Machine-learning estimates, not calculations

{"formula": "Cu(100) (Fm-3m)/Y2Si2O7(110) (C2/m) junction", "xc": "estimated r2SCAN+rVV10", "remark": "this method failed a lab check: work of separation", "work of separation per unit area [J m⁻²]": 0.95}